These calculated values have been blurred a little, so none is exact

* ZnSe (F-43m), W migration by the interstitial mechanism, zinc-blende, charge +3, unpaired electrons: 3: approximate r2SCAN meta-GGA 3D migration barrier 1.11 eV
* tetragonal stannous oxide (P4/nmm), Nᵢ diffusion, charge state -1: approximate r2SCAN meta-GGA (remark: In r2SCAN a form with the displaced host atom further from the guest, or the host further rearranged, lies up to 0.5 eV below the lowest compact form) migration energy barrier Em parallel to the (0 0 1) plane 1.27 eV
* corundum aluminum oxide (R-3c), Moᵢ diffusion, charge state +3, unpaired electrons: 3: approximate HSE06 hybrid DFT (remark: 1 of the search's elastic bands or relaxations gave no result, which could hide a lower path) [0 0 1] migration barrier 3.9 eV
* BN (P63/mmc), In migration by the interstitial mechanism, hexagonal, charge +1: approximate r2SCAN meta-GGA migration energy barrier Em parallel to the (0 0 1) plane 0.05 eV
* zinc-blende ZnTe (F-43m), diffusion of Zn-site Mg via Zn vacancies, charge state -2: approximate r2SCAN meta-GGA 3D migration barrier 1.29 eV
* 4H-silicon carbide (P6₃mc), diffusion of Si-site As via Si vacancies, charge state -2, unpaired electrons: 1: approximate r2SCAN meta-GGA migration energy barrier Em parallel to the (0 0 1) plane 2.66 eV
* GeO2 (P42/mnm), C migration by the interstitial mechanism, rutile, charge +2: approximate r2SCAN meta-GGA 3D migration barrier 2.63 eV
* bixbyite yttria (Ia-3), Znᵢ diffusion, charge state +2: approximate HSE06 hybrid DFT 3D migration barrier 0.78 eV